A fitted model's guesses (not first-principles results).

According to ML-DFT-r2SCAN, Be2Nb2O7 (P-1) (at 300 kelvin) has an isotopically pure lattice thermal conductivity of 11.3 W/m-K.

According to ML-DFT-r2SCAN, a neutral As vacancy in Ca2Cu3AgAs4 (P-4m2) (As-rich) has an energy of formation of 0.53 eV.